Approximate values: calculated results with some random noise added.

When B migration by the vacancy mechanism in SiC (P63mc, 4H, on C's site, paired with a vacancy of C, charge -1) is treated with approximate DFT-r2SCAN, the upper bound on the migration barrier (in all three dimensions) is about 4.3 eV.
In approximate DFT-r2SCAN, the upper bound on the migration barrier (in all three dimensions) associated with interstitial Ta diffusion in monoclinic ZrO<sub>2</sub> (charge state +5) (remark: The lowest form's or the saddle's largest moves, in the smaller cell and then in HSE06, add up to over 0.8 Å, so HSE06's value is less sure) is 2.31 eV.
The table lists the approximate DFT-r2SCAN upper bound on the migration barrier (in all three dimensions) for Au migration by the interstitial mechanism in SiC (P63mc, 4H, charge -1) as about 2.39 eV.
Question: For interstitial P diffusion in rutile TiO<sub>2</sub> (charge state +5) (remark: In r2SCAN a form with the displaced host atom further from the guest, or the host further rearranged, lies up to 0.5 eV below the lowest compact form), what is the upper bound on the migration barrier (in all three dimensions) in approximate DFT-r2SCAN? Answer: 2.1 eV.
The approximate DFT-r2SCAN result for the upper bound on the migration barrier (in all three dimensions) of interstitial Fe diffusion in wurtzite ZnO (charge state +3, unpaired electrons: 5) (remark: In r2SCAN a form with the displaced host atom further from the guest, or the host further rearranged, lies up to 0.3 eV below the lowest compact form) is 1.0 eV.
In this work, the upper bound on the migration barrier (in all three dimensions) for interstitial S diffusion in rhombohedral YOF (charge state +2) (remark: In r2SCAN a form with the displaced host atom further from the guest, or the host further rearranged, lies up to 0.6 eV below the lowest compact form; In r2SCAN the search met a form with two or more host atoms on other elements' sites, 2.3 eV under the path's top) at the approximate DFT-r2SCAN level is about 3.02 eV.
For reference, the approximate DFT-r2SCAN upper bound on the migration barrier (in all three dimensions) for interstitial C diffusion in zircon-type ZrSiO<sub>4</sub> (charge state +4) is about 2.27 eV.
